# Learned estimates of DFT results for real and hypothetical materials

Q: What does an ML model of the study of a defect (r²SCAN, against HSE06's band edges) give for a substitutional cobalt impurity at the gallium site in orthorhombic Ca5Ga6O14 in Cmc2_1 (remark: further charges may be stable)?
A: The defect's formation energy in mid-gap, under the growth that favours it is 0.54 eV.

Q: What does ML-r²SCAN with HSE06 band edges give for Li on O's site in LaO(NO3) in R32 (in the growth that favours it most) (remark: further charges may be stable)?
A: The formation energy with Fermi level in mid gap is 2.08 eV.

Q: What does ML-r²SCAN+rVV10 with HSE06 band edges give for a barium-on-magnesium antisite defect in trigonal BaMg2Sb2 in P-3m1 (under the most favorable growth conditions for the defect) (remark: further charges may be stable)?
A: The formation energy with Fermi level in mid gap is 1.49 eV.

Task: estimate the ML model of the study of a defect (r²SCAN+rVV10, against HSE06's band edges) result for a hydrogen interstitial in cubic Ca3SnS4 in Pm-3m (remark: further charges may be stable).
Answer: defect's formation energy in mid-gap, under the growth that favours it 1.73 eV

Task: estimate the ML-r²SCAN+rVV10 with HSE06 band edges result for a substitutional magnesium impurity at the indium site in tetragonal InAlSb2 in I-42d (under the most favorable growth conditions for the defect) (remark: further charges may be stable).
Answer: formation energy with Fermi level in mid gap 0.10 eV

Q: What does an ML model of the study of a defect (r²SCAN, against HSE06's band edges) give for a calcium-on-molybdenum antisite defect in rhombohedral Ca2HfMoO6 in R3 (remark: further charges may be stable)?
A: The defect's formation energy in mid-gap, under the growth that favours it is 1.60 eV.

Task: estimate the ML-r²SCAN with HSE06 band edges result for Ni on Cu's site in CuAlCl4 in P-42c (in the growth that favours it most) (remark: further charges may be stable).
Answer: formation energy with Fermi level in mid gap 1.39 eV

Q: What does ML-r²SCAN with HSE06 band edges give for a substitutional bismuth impurity at the gallium site in orthorhombic calcium gallate (CaGa2O4) in Pna2_1 (under the most favorable growth conditions for the defect) (remark: further charges may be stable)?
A: The formation energy with Fermi level in mid gap is 1.09 eV.

Q: What does ML-r²SCAN with HSE06 band edges give for a magnesium self-interstitial in hexagonal Mg2Hf3O8 in P6_3mc (under the most favorable growth conditions for the defect) (remark: further charges may be stable)?
A: The formation energy with Fermi level in mid gap is -2.19 eV.

Task: estimate the ML model of the study of a defect (r²SCAN, against HSE06's band edges) result for a substitutional iron impurity at the gallium site in tetragonal Ga2SiS in I-42d (remark: further charges may be stable).
Answer: defect's formation energy in mid-gap, under the growth that favours it 2.10 eV

Task: estimate the ML-r²SCAN with HSE06 band edges result for an oxygen monovacancy in monoclinic sodium metaphosphate (NaPO3) in C2/m (under the most favorable growth conditions for the defect) (remark: further charges may be stable).
Answer: formation energy with Fermi level in mid gap 1.05 eV

Task: estimate the ML model of the study of a defect (r²SCAN, against HSE06's band edges) result for a niobium interstitial in rhombohedral In3AlO6 in R-3 (remark: further charges may be stable).
Answer: defect's formation energy in mid-gap, under the growth that favours it 0.92 eV

Task: estimate the ML-r²SCAN with HSE06 band edges result for a substitutional sulfur impurity at the fluorine site in monoclinic BaWTeO5F2 in P2_1/c (under the most favorable growth conditions for the defect) (remark: further charges may be stable).
Answer: formation energy with Fermi level in mid gap 2.89 eV

Task: estimate the ML-r²SCAN with HSE06 band edges result for a substitutional bromine impurity at the oxygen site in perovskite lanthanum rhodate (under the most favorable growth conditions for the defect) (remark: further charges may be stable).
Answer: formation energy with Fermi level in mid gap 2.97 eV

Q: What does ML-r²SCAN with HSE06 band edges give for a boron self-interstitial in orthorhombic zinc orthoborate (Zn3(BO3)2) in Pnnm (under the most favorable growth conditions for the defect) (remark: further charges may be stable)?
A: The formation energy with Fermi level in mid gap is 2.66 eV.

Task: estimate the ML-r²SCAN with HSE06 band edges result for a substitutional erbium impurity at the copper site in tetragonal copper selenophosphate (Cu3PSe4) in I-42m (under the most favorable growth conditions for the defect) (remark: further charges may be stable).
Answer: formation energy with Fermi level in mid gap 2.76 eV

Q: What does ML-r²SCAN with HSE06 band edges give for a substitutional nitrogen impurity at the oxygen site in tetragonal BaLa2ZnO5 in I4/mcm (under the most favorable growth conditions for the defect) (remark: further charges may be stable)?
A: The formation energy with Fermi level in mid gap is 1.99 eV.

Task: estimate the ML-r²SCAN+rVV10 with HSE06 band edges result for a substitutional fluorine impurity at the sulfur site in rhombohedral hafnium disulfide (HfS2) in R-3m (under the most favorable growth conditions for the defect) (remark: further charges may be stable).
Answer: formation energy with Fermi level in mid gap 0.14 eV

Q: What does ML-r²SCAN with HSE06 band edges give for a substitutional chlorine impurity at the selenium site in orthorhombic SrSc2Se4 in Pnma (under the most favorable growth conditions for the defect) (remark: further charges may be stable)?
A: The formation energy with Fermi level in mid gap is -0.22 eV.

Task: estimate the ML-r²SCAN+rVV10 with HSE06 band edges result for a tellurium-on-potassium antisite defect in orthorhombic KAlTe2 in Fdd2 (under the most favorable growth conditions for the defect) (remark: further charges may be stable).
Answer: formation energy with Fermi level in mid gap 0.92 eV

Q: What does an ML model of the study of a defect (r²SCAN, against HSE06's band edges) give for a substitutional cobalt impurity at the silicon site in tetragonal Cd2SnSiP4 in I-4 (remark: further charges may be stable)?
A: The defect's formation energy in mid-gap, under the growth that favours it is 2.20 eV.

Task: estimate the ML model of the study of a defect (r²SCAN, against HSE06's band edges) result for a substitutional scandium impurity at the palladium site in triclinic Y8PdIn7O24 in P-1 (remark: further charges may be stable).
Answer: defect's formation energy in mid-gap, under the growth that favours it 0.36 eV

Task: estimate the ML model of the study of a defect (r²SCAN+rVV10, against HSE06's band edges) result for a strontium interstitial in tetragonal LiMg2AgAs2 in I-42d (remark: further charges may be stable).
Answer: defect's formation energy in mid-gap, under the growth that favours it 4.00 eV

Q: What does an ML model of the study of a defect (r²SCAN+rVV10, against HSE06's band edges) give for a substitutional molybdenum impurity at the zirconium site in rhombohedral ZrSnO3 in R-3 (remark: further charges may be stable)?
A: The defect's formation energy in mid-gap, under the growth that favours it is 0.12 eV.